Machine-learning estimates, not calculations

bixbyite Sc2O3, P substituting for Sc directly beside a single F atom replacing O | ML-HSE06 (remark: shallow levels aren't counted) | transition level below conduction band (+1/-1) 1.13 eV
monoclinic HfO2, B_Hf-O_i pair | ML-estimated HSE06 | complex binding energy with E_F at mid-gap 0.45 eV
hexagonal La2O3 in P-3m1, nearest-neighbor pair of Zr replacing a La atom and substitutional P on the La sublattice | ML-predicted HSE06 (remark: shallow levels aren't counted) | +1/-1 thermodynamic level below the CBM 1.06 eV
diamond cubic Si in Fd-3m, Fe_i interstitial beside a Fe atom at an interstitial site | surrogate HSE06 | binding energy for Fe_i(0) + Fe_i(0) → Fe_i–Fe_i(0) 0.35 eV